Within ML-r2SCAN+rVV10, Cu$_{2}$YC$_{4}$NI$_{2}$ [C2] is found to have a cohesive energy of 5.60 eV/atom.
Ba2TlScO4 [P4/mmm] (at 300 K) was studied in ML-r²SCAN, where its frequency below which heat is carried (90%) equals 368 cm-1.
Within ML-r²SCAN, the (111) surface of Fe [Pm-3n] is found to have a tensile surface stress averaged over directions of 1.85 N/m.
TlCeS$_{2}$ [R$\bar{3}$m] was studied in ML-r2SCAN+rVV10, where its elastic constant (C11) equals 78 GPa.